Estimated by a model fitted to DFT

Compound  System  Theory  Remark  Thermodynamic 0/-1 level above the valence band [eV]
monoclinic HfO2  nearest-neighbour pair of substitutional Si on the O site and an empty O lattice site  ML-HSE06  shallow levels aren't counted  4.69